Estimated by a model fitted to DFT

The N_i defect in the first coordination shell of Li substituting for Hf in monoclinic HfO2 (P21/c) was studied in ML-HSE06, where its stabilization energy of the pair in Li_Hf(-3) + N_i(-3) → Li_Hf–N_i(-6) equals -1.32 eV.
Within estimated HSE06, a single Hf atom replacing Si in the first coordination shell of the S_O substitutional defect in α-quartz SiO2 (P3221) is found to have a binding energy (positive if they attract) (Fermi level at mid-gap) of 0.08 eV.
Within ML-estimated HSE06, the nearest-neighbour configuration of one Na atom in an interstitial position and a single O atom replacing C in 4H-SiC is found to have an energy gain upon O_C(+1) + Na_i(+1) → O_C–Na_i(+2) of 0.03 eV.
Within surrogate HSE06, a complex of Y in place of one Al atom and an extra, interstitial Li atom in theta-Al2O3 (C2/m) is found to have an energy lowering upon pairing, Y_Al(0) + Li_i(-1) → Y_Al–Li_i(-1) of 0.8 eV.
Cu on Ga's site next to Ta on Ga's site in hexagonal GaN was studied in ML-HSE06, where its binding energy in the neutral charge state equals 5.12 eV.
The S_O-Zr_Ge pair in α-quartz GeO2 (P3121) was studied in ML-estimated HSE06, where its energy released by the reaction S_O(+2) + Zr_Ge(+1) + h⁺ → S_O–Zr_Ge(+4) equals 1.67 eV.
Within surrogate HSE06, the Li_Al-C_i pair in wurtzite AlN (P63mc) is found to have a binding energy (positive if they attract) (between neutral defects) of 4.95 eV.
Within ML-HSE06, Pd substituting for Si next to interstitial Na in diamond cubic Si (Fd-3m) is found to have a binding energy of the +1 complex of 0.24 eV.